Surrogate-model predictions

surrogate r2SCAN+rVV10 gives hexagonal ZnO(0001)A covered by hexagonal ZrTe(11-20) (remark: this method failed a lab check: work of separation) a work per unit area to separate the interface into two free surfaces of 2.8 J/m2.
surrogate r2SCAN+rVV10 gives monoclinic GdNbO4(010) covered by tetragonal Zr5Te4(100) (remark: this method failed a lab check: work of separation) a work per unit area to separate the interface into two free surfaces of 0.67 J/m2.
surrogate r2SCAN+rVV10 gives trigonal Nd2O3(0001) covered by orthorhombic IrSi(101) (remark: this method failed a lab check: work of separation) a work per unit area to separate the interface into two free surfaces of 1.45 J/m2.
surrogate r2SCAN+rVV10 gives cubic YNiSb(110) covered by cubic CaF2(110) a work per unit area to separate the interface into two free surfaces of 0.9 J/m2.
surrogate r2SCAN+rVV10 gives rhombohedral RbLaO2(10-14) covered by cubic Rh(110) (remark: this method failed a lab check: work of separation) a work per unit area to separate the interface into two free surfaces of 1.58 J/m2.
surrogate r2SCAN+rVV10 predicts that cubic NaBr(100) covered by cubic Sc3InN(100) (remark: this method failed a lab check: work of separation) has a work per unit area to separate the interface into two free surfaces of 0.46 J/m2.
surrogate r2SCAN+rVV10 gives P4/mmm K2PdCl4(001) on Pnma PbBr2(100) a work per unit area to separate the interface into two free surfaces of 0.18 J/m2.
surrogate r2SCAN+rVV10 gives tetragonal TeO2(110) covered by rhombohedral YOF(01-12) a work per unit area to separate the interface into two free surfaces of 0.64 J/m2.
surrogate r2SCAN+rVV10 predicts that NiAl(110)/BaF2(111) (remark: this method failed a lab check: a work of adhesion's change between two substrates) has a reversible work per unit area to separate the interface into two free surfaces of 0.75 J/m2.
surrogate r2SCAN+rVV10 gives P6/mmm YSi2(11-20) on P63/mmc Zn(10-10) a work per unit area to separate the interface into two free surfaces of 1.27 J/m2.
surrogate r2SCAN+rVV10 gives Pnma YCuS2(100) on Fdd2 Ba3P4(110) a work per unit area to separate the interface into two free surfaces of 0.93 J/m2.
surrogate r2SCAN+rVV10 gives cubic ScPd3(100) covered by hexagonal Hf(10-11) a work per unit area to separate the interface into two free surfaces of 4.71 J/m2.